Formula & Space group & Case & Method & Remark & Result \\
\hline
SrMgZnSn$_{2}$ & P4/nmm, tetragonal & - & ML-r2SCAN & - & ΔH$_{f}$ -0.45 eV/atom \\
amorphous P55Ti24Zr21 oxide & - & - & ML-r2SCAN+rVV10 & a learned potential made the glass & E 70 GPa \\
La$_{3}$FeO$_{7}$(111) surface & Cmcm, orthorhombic & - & ML-r2SCAN & - & surface energy γ 0.74 J/m² \\
BaCoNp$_{2}$O$_{8}$ & P$\bar{1}$, triclinic & - & ML-r2SCAN+U & - & bulk modulus 78 GPa \\
Ba0.5Pb0.5Hf0.25Ti0.75O3/K0.5Ag0.5Ta0.25Nb0.75O3 on AgTa0.25Sb0.75O3(001) & - & - & an ML model of a dielectric-dependent hybrid+SOC & this method failed a lab check & electron barrier from the first layer into the second layer -0.35 eV \\
GaMnSe homobilayer & - & - & ML-r2SCAN+rVV10 & this method failed a lab check & interlayer separation energy 0.354 J/m² \\
bilayer Cl2SbS2 & - & - & ML-r2SCAN+rVV10 & this method failed a lab check & interlayer separation energy 0.224 J/m² \\
Sc2Mn2VIr5W6 & R-3m & - & ML-r2SCAN & - & electron-phonon resistivity at 300 K 66 μΩ cm \\
melt-quenched amorphous P–Se (4 at.% P and 96 at.% Se) & - & - & ML-r2SCAN+rVV10 & a learned potential made the glass & E 11.5 GPa \\
R-3m NiBr2(0001) on Cmc21 Al4CO4(010), fit 2 & - & - & ML-r2SCAN+rVV10 & this method failed a lab check & work of interfacial separation 0.22 J/m² \\
TaCoF$_{2}$ & P4/mmm, tetragonal & neutral vacancy on the Co sublattice (V$_\text{Co}$), at the Co-rich extreme & ML-r2SCAN & - & formation energy E$_{f}$ 0.44 eV \\
V6RhZn & Pm-3 & - & ML-r2SCAN & - & modulus of rigidity (G) 94 GPa \\
NbPt$_{2}$Cu & I4/mmm, tetragonal & - & ML-r2SCAN & - & plasma energy 3.43 eV \\
Rb$_{2}$YPuO$_{6}$ & Fm$\bar{3}$m, cubic & - & ML-r2SCAN & - & r2SCAN-calculated ε$_{inf}$ 4.69 \\
Fr$_{3}$Fe$_{2}$Cl$_{8}$ & C2/m, monoclinic & - & ML-r2SCAN+U+rVV10 & - & ΔH$_{f}$ -1.66 eV/atom \\
La$_{2}$Pt$_{4}$Al$_{3}$Si & P$\bar{4}$m2, tetragonal & - & ML-r2SCAN & - & plasma energy 4.05 eV \\
Ca3LiBiO6 & R-3c & (11-20) surface, from the bulk band edges & ML-r2SCAN & - & ionization potential 4.84 eV \\
ZnGeSb$_{3}$As$_{4}$Pt$_{7}$ & R$\bar{3}$m, rhombohedral & - & ML-r2SCAN & - & estimated band gap 0.00 eV \\
Rb$_{9}$YHfIr$_{4}$O$_{21}$ & C2/c, monoclinic & - & ML-r2SCAN & - & ΔH$_{f}$ -1.65 eV/atom \\
Bi4Te3O3 & Pmc21 & Sn on Bi's site, in the growth that favours it most & ML-r2SCAN+rVV10 with HSE06 band edges & further charges may be stable & formation energy ΔE$_{f}$ with the Fermi level at the center of the bandgap 1.00 eV \\
K$_{5}$Mn$_{2}$CuF$_{12}$ & I4/mmm, tetragonal & - & ML-r2SCAN+U & - & bulk modulus 50.9 GPa \\
cubic HfW$_{2}$O$_{8}$ & - & F replacing O (F$_\text{O}$) & ML-r2SCAN with HSE06 band edges & further charges may be stable & (+/0) charge transition level above the VBM 4.03 eV \\
FeIr$_{3}$Al$_{4}$ & I4/mmm, tetragonal & - & ML-r2SCAN & - & modulus of rigidity (G) 131 GPa \\
PbSnO3/YGa0.25Lu0.75O3 on LaScO3(001) & - & - & an ML model of a dielectric-dependent hybrid+SOC & this method failed a lab check & electron barrier from the first layer into the second layer 2.71 eV \\